Approximate values from a learned model

With ML-DFT (r2SCAN), we obtain for ZrTa6TiHg2 (Pmmm, no. 47) a shear modulus of 51 GPa. Calculations on Sr at infinite dilution in In (I4/mmm, no. 139) with ML-DFT (r2SCAN) yield a heat of solution from its element of -1.43 eV. With ML-DFT (r2SCAN), we obtain for Al3Fe2Si3 (Cmcm, no. 63) a bulk modulus of 145 GPa. Calculations on the Sn_Mg defect in Mg2SnSiP4 (I-4, no. 82) with ML-hybrid DFT (HSE06) (remark: further charges may be stable) yield a transition level above valence band (+1/0) of 1.72 eV. Calculations on Cl on O's site in C8H24N2O4S (P42/nmc) (in the growth that favours it most) with ML-r2SCAN+rVV10 with HSE06 band edges (remark: further charges may be stable) yield a formation energy with Fermi level in mid gap of 2.14 eV. Calculations on the interface of Si0.59375Ge0.40625 with Si0.875Ge0.125, coherently strained to (110)-oriented Ge with ML-HSE06 with spin–orbit coupling (remark: this method failed a lab check) yield an electron barrier from the first layer into the second of -0.18 eV. With ML-r2SCAN+rVV10, we obtain for the neutral V_Ca defect in CaHgSn2N2 (P-3m1, no. 164) (Ca-rich chemical potentials) a formation energy of 5.11 eV. Calculations on O on Sn's site in Li2ZnSnS4 (Pmn21) with ML-r2SCAN+rVV10 with HSE06 band edges (remark: further charges may be stable) yield a transition level above valence band (+1/0) of 1.04 eV.